Al2GeSe4 (P-3m1); ML-HSE06; estimated bandgap energy: 1.5 eV
PbBiHfO4I (P-1); ML-HSE06; estimated bandgap energy: 2.7 eV
rhombohedral VTiCl8O2 (R3); ML-HSE06; estimated bandgap energy: 1.9 eV
monoclinic ZrBN3 (P2_1/c); ML-HSE06; estimated bandgap energy: 2.5 eV
orthorhombic RhPS (Pbcn); an ML model of an optimally tuned hybrid with spin-orbit coupling; estimated bandgap energy: 1.8 eV
triclinic VLaAuSe3 (P1); ML-HSE06; estimated bandgap energy: 1.1 eV
triclinic Y8Ca9Sr3Sb16 (P-1); ML-HSE06+D3; estimated bandgap energy: 0.2 eV
orthorhombic Ta2Fe2KRbO6F6 (Imm2); ML-HSE06; estimated bandgap energy: 4.0 eV
orthorhombic LiCs2PSe4 (Pnma); ML-HSE06; estimated bandgap energy: 2.7 eV
rhombohedral Ga4CdAs4S (R-3c); ML-HSE06+D3; estimated bandgap energy: 1.2 eV
monoclinic CePbF6 (P2/c); ML-HSE06; estimated bandgap energy: 3.3 eV
Li4MgZr3N6 (P31); ML-HSE06; estimated bandgap energy: 2.8 eV
rhombohedral Sn2MgSrO6 (R3); ML-HSE06; estimated bandgap energy: 4.1 eV
monoclinic Re2SbO6 (C2/c); ML-HSE06; estimated bandgap energy: 0.0 eV
orthorhombic Au3Ba6O (Cmc2_1); ML-HSE06; estimated bandgap energy: 0.0 eV
orthorhombic CaMgGe2Au2 (Imm2); ML-HSE06; estimated bandgap energy: 0.0 eV
orthorhombic Rh2AlYSb2 (Pmn2_1); ML-HSE06; estimated bandgap energy: 0.0 eV
In3GaP4 (Pmn21); ML-HSE06; estimated bandgap energy: 1.7 eV
triclinic Mn2B6O11 (P1); ML-HSE06; estimated bandgap energy: 5.6 eV
monoclinic KSi8As3 (C2/m); ML-HSE06; estimated bandgap energy: 1.1 eV
monoclinic CdAgF4 (P2_1/c); ML-HSE06; estimated bandgap energy: 2.9 eV
triclinic C10H7ClN4 (P-1); ML-HSE06; estimated bandgap energy: 3.7 eV
GaBO3 (P31); ML-GW (G0W0@r2SCAN); estimated bandgap energy: 7.2 eV
monoclinic MoHfO5 (C2/c); ML-HSE06; estimated bandgap energy: 3.6 eV